Within ML-r²SCAN, the C7MgN2(001) surface [P4/mmm] is found to have a surface energy of 0.16 J/m².
TlMgVF6 [C2/c] was studied in ML-r2SCAN+U+rVV10, where its hole mass equals 15.6 m_e.
SrSnO3/KTaO3 on Sr0.5Pb0.5Zr0.75Sn0.25O3(001) was studied in an ML model of a dielectric-dependent hybrid with spin–orbit coupling (remark: this method failed a lab check), where its hole barrier from the first layer into the second equals -0.56 eV.
Within ML-PBEsol, AlCo4 [I4/m] is found to have a formation energy of -0.15 eV per atom.
Within ML-r²SCAN, a PtSn2 contact to InAlAs2(110) is found to have an interface energy of 0.71 J/m².
Within ML-r²SCAN, Ba4AlNiPd [I-42d] is found to have a plasma frequency of 1.81 eV.
Within ML-r2SCAN+rVV10 with HSE06 band edges, the X1 oxyorthosilicate-type La2SiO5(−101)/Ag(001) interface is found to have an electron barrier of 2.81 eV.
Sc2Ru5Zn5 [Pmmm] was studied in ML-r²SCAN, where its estimated band gap equals 0.00 eV.
a Mg5Ga2 contact to Si(001), with interfacial La was studied in ML-r2SCAN with HSE06 band edges (remark: this method failed a lab check), where its electron barrier equals 0.24 eV.
Within ML-r2SCAN+rVV10, Na4In3GaSe8 [Ima2] is found to have a static dielectric constant of 11.7.
a V2B3 contact to GaSb(001) was studied in ML-r²SCAN, where its interface energy equals 1.83 J/m².
the Ba4P2O(211) surface [P4mm] (from the bulk band edges) was studied in ML-r²SCAN, where its ionization energy equals 2.29 eV.
Within ML-HSE06, Pt2InRuO6 [C2/m] is found to have an estimated band gap of 1.32 eV.
Ti3N4 [I-43d] was studied in ML-r²SCAN, where its formation energy equals -1.49 eV per atom.
Within ML-r²SCAN, crystalline WAu deposited on SiO2 (remark: a learned potential made the glass) is found to have a unrelaxed work of separation of 0.73 J/m².
GaAl12 [R-3] was studied in ML-r²SCAN, where its shear modulus equals 31.0 GPa.
A neutral Cu vacancy in Pt4CuSb3 [Cmcm] (Cu-rich) was studied in ML-r²SCAN, where its formation energy equals 0.25 eV.
K3Bi2ScO6 [C2/m] was studied in ML-HSE06, where its estimated band gap equals 3.24 eV.
Within ML-r2SCAN with HSE06 band edges, a scandium-for-strontium substitution (Sc(Sr)) in Ag2SrSnSeS3 [P1] (growth conditions giving the lowest defect formation energy) (remark: further charges may be stable) is found to have a formation energy with Fermi level in mid gap of 1.74 eV.
amorphous Ga73P20Zr7 oxynitride with 25% N was studied in ML-r2SCAN with HSE06's shift (remark: a learned potential made the glass; this method failed a lab check), where its estimated Tauc gap equals 3.79 eV.
monoclinic Cu6Sn5 was studied in ML-r²SCAN (remark: without LO-TO splitting), where its highest zone-center phonon equals 220 cm⁻¹.
Within ML-r²SCAN, magnesium thioaluminate [Cccm] (remark: without LO-TO splitting) is found to have a highest zone-center phonon of 525 cm⁻¹.
the In0.25Al0.1875Ga0.5625As/In0.5Al0.375Ga0.125P heterojunction, (001) orientation, at the in-plane lattice constant of InAs was studied in ML-HSE06 with spin–orbit coupling (remark: this method failed a lab check), where its hole barrier from the first layer into the second equals 0.41 eV.
Within ML-r²SCAN, K2LaAl3Zn2Ge2 [Cmcm] is found to have an estimated band gap of 0.00 eV.